Crystal  Space group  Case  Theory  Remark  Result
largely disordered Tl3Zr on amorphous Al2O3  -  -  ML-DFT-r2SCAN  a learned potential made the glass; this method failed a lab check  effective work function of the metal on the dielectric 3.72 eV
Ca2Be21Si7Pd15Pt  No. 194  -  ML-DFT-r2SCAN  -  predicted electronic band gap 0.00 eV
Cr2MnTi3Li2O10  No. 3  -  ML-DFT-r2SCAN  -  CBM effective mass 6.2 mₑ
TiTa3Ir4  P4/mmm  (102) surface  ML-DFT-r2SCAN  -  γ_surf 2.61 J/m2